# Machine-learning estimates for possibly hypothetical materials (not first-principles results)

ML-r2SCAN run on CdCs2Te2 [Ibam] finished: mean lattice thermal conductivity with one isotope of each element at 300 K by the Boltzmann equation in r2SCAN = 0.5 W/(m K)
ML-r2SCAN+rVV10 run on Sb(0001) on top of Hf2S(0001), fit 3 (remark: this method failed a lab check) finished: work of separation = 2.3 J/m²
ML-HSE06 run on In2P3N7 [Cmc21], In vacancy (remark: further charges may be stable) finished: transition level above valence band (0/-1) = 0.6 eV
ML-r2SCAN+rVV10 run on AlInLiGeSb [R3m] finished: mean electron mass = 0.20 m_e